Approximate values from a learned model (not first-principles results):

amorphous As83Mg17 oxide
functional: ML-DFT-r2SCAN
remark: a learned potential made the glass
energy of formation (E_form): -1.99 eV atom⁻¹

MgTe₃Zn₂ (Cmcm)
functional: ML-G0W0 with spin-orbit coupling
predicted Eg: 2.66 eV

Pna21 MgGeN2(010) on I-42d CuGaS2(103)
functional: ML-r2SCAN+rVV10 with HSE06 band edges
valence-band offset (MgGeN₂ minus CuGaS₂): -1.39 eV

La₅Rh₃Se₂ (R-3m)
functional: ML-r2SCAN+rVV10
formation energy: -1.30 eV atom⁻¹

B₂O₈Sr₄ (P-1)
functional: ML-r2SCAN+U and HSE06
high-frequency relative permittivity: 2.79

Pr2AlO3N (I4mm)
functional: ML-DFT-r2SCAN
r2SCAN-BTE orientationally averaged lattice thermal conductivity at 300 K in the isotopically pure limit: 8.9 W/m·K

In0.6875Ga0.3125As0.5P0.5/In0.3125Al0.6875As on InP(001)
functional: ML-HSE06+SOC
remark: this method failed a lab check
conduction-band offset (In₀.₃₁₂₅Al₀.₆₈₇₅As minus In₀.₆₈₇₅Ga₀.₃₁₂₅As₀.₅P₀.₅): 0.66 eV

bilayer RhPSe4
functional: ML-r2SCAN+rVV10
remark: this method failed a lab check
work of adhesion: 0.288 J m⁻²